Approximate values from a learned model for known or invented materials.

Q: What does ML-r2SCAN shifted to the HSE06 gap give for Sr2TeMoO6 (P6_3/mmc)?
A: The n at 589 nm is 2.29.

Task: estimate the ML-r2SCAN result for Sc2Ru3Bi (Cmmm).
Answer: longitudinal wave speed cL 5.16 km s⁻¹

Q: What does ML-r2SCAN give for GGG (Gd3Ga5O12) (evaluated at temperature T = 300 K)?
A: The median phonon lifetime (heat-carrying modes) is 30.3 ps.

Q: What does ML-r2SCAN give for Hf2Ti3B6 (Cmmm)?
A: The single-crystal elastic constant C13 is 104 GPa.